Estimated by a model fitted to DFT

ML-HSE06 hybrid DFT predicts that the P(Si)–Sr(Si) complex in low quartz (silicon dioxide) (remark: shallow levels aren't counted) has a transition level above valence band (+2/+1) of 0.64 eV. surrogate HSE06 hybrid DFT predicts that the V(Al)–O(i) complex in alpha-aluminium oxide has a binding energy (positive if they attract) (v_Al(0) + O_i(0) → v_Al–O_i(0)) of 2.57 eV. ML-estimated HSE06 hybrid DFT predicts that Be on Hf's site next to Zr on Hf's site in HfO2 (space group Pca21) (remark: shallow levels aren't counted) has a transition level below conduction band (+1/0) of 5.18 eV. surrogate HSE06 hybrid DFT predicts that the Cl(C)–Ni(i) complex in 4H-silicon carbide (space group P63mc) has a binding energy (positive if they attract) (between neutral defects) of 1.09 eV. estimated HSE06 hybrid DFT predicts that the Hf(Zn)–In(Zn) complex in zinc(II) oxide (ZnO) has a binding energy (positive if they attract) (Fermi level at mid-gap) of -0.87 eV. ML-r2SCAN meta-GGA gives B diffusing interstitially in zircon-type hafnium orthosilicate (q=+1) a migration barrier of 1.33 eV. ML-r2SCAN meta-GGA predicts that As migration by the vacancy mechanism in ZrO2 (space group P21/c) (monoclinic, on O's site, paired with a vacancy of O, charge -1) has a migration barrier of 2.91 eV. ML-HSE06 hybrid DFT predicts that the B(Al)–In(Al) complex in aluminum nitride (AlN) has a binding energy (positive if they attract) (Fermi level at the conduction band's bottom) of 0.22 eV. ML-estimated HSE06 hybrid DFT predicts that the H(i)–Mn(i) complex in silicon (Si) has a binding energy (positive if they attract) (H_i(0) + Mn_i(+1) → H_i–Mn_i(+1)) of 1.93 eV. ML-HSE06 hybrid DFT predicts that the La(Zr)–Mn(i) complex in HZO (HfZrO4) (space group Pc) (chemically ordered alloy) (remark: shallow levels aren't counted) has a transition level above valence band (+4/+3) of 1.03 eV. ML-HSE06 hybrid DFT gives the Sc(Ga)–Fe(i) complex in beta-gallia (space group C2/m) a binding energy (positive if they attract) (Fermi level at the host's own trapped hole's level) of 0.07 eV. surrogate HSE06 hybrid DFT predicts that the Si(In)–Sn(In) complex in IGZO (InGaZnO4) (space group P2/m) (chemically ordered alloy) has a binding energy (positive if they attract) (Si_In(+1) + Sn_In(+1) → Si_In–Sn_In(+2)) of -0.28 eV.